Estimates for ideal, clean interfaces

When Fd-3m LaRh2(111) on P4/mcc NbTe4(111) is calculated with ML-r²SCAN+rVV10, the work per unit area to separate the interface into two free surfaces is 2.3 J/m2. We ran ML-r²SCAN+rVV10 on R32 Ni3Se2(10-11) on P4mm BaTiO3(100) (remark: this method failed a lab check: work of separation) and found that its work per unit area to separate the interface into two free surfaces is 0.56 J/m2. We ran ML-r²SCAN+rVV10 on P6422 TaSi2(10-11) on Fm-3m ScS(100) and found that its work per unit area to separate the interface into two free surfaces is 1.48 J/m2. When Si(110) on a WS$_2$(0001) substrate is calculated with ML-r²SCAN+rVV10, the work per unit area to separate the interface into two free surfaces is 0.34 J/m2. When Ta$_2$C(0001) on a GaAs(100) substrate is calculated with ML-r²SCAN+rVV10 (remark: this method failed a lab check: work of separation), the work per unit area to separate the interface into two free surfaces is 3.12 J/m2. When P6222 TaGe2(0001) on P42/mnm CoGa3(111) is calculated with ML-r²SCAN+rVV10, the work per unit area to separate the interface into two free surfaces is 2.32 J/m2. When Ag(111) on a Pt$_3$Te$_4$(0001) substrate is calculated with ML-r²SCAN+rVV10, the work per unit area to separate the interface into two free surfaces is 1.12 J/m2. When NiMnSb(111) on a Sm(0001) substrate is calculated with ML-r²SCAN+rVV10, the work per unit area to separate the interface into two free surfaces is 2.38 J/m2. We ran ML-r²SCAN+rVV10 on SrTl(100) on a ScPt$_3$(100) substrate and found that its work per unit area to separate the interface into two free surfaces is 3.21 J/m2. We ran ML-r²SCAN+rVV10 on Pm-3m CsCl(100) on I-43m Li3NbO4(100) and found that its work per unit area to separate the interface into two free surfaces is 0.32 J/m2. We ran ML-r²SCAN+rVV10 on Co$_3$O$_4$(110) on an InS(100) substrate and found that its work per unit area to separate the interface into two free surfaces is 0.97 J/m2. When Sr(111)/MgSiN$_2$(100) is calculated with ML-r²SCAN+rVV10 (remark: this method failed its lab check), the reversible work per unit area to separate the interface into two free surfaces is 1.64 J/m2.